Machine-learning estimates, not calculations

When P4/mmm MnIr (110) grown on P63/mcm Zr5Si3 (10-10) is calculated with ML-estimated r²SCAN+rVV10, the separation work is 4.2 J m⁻².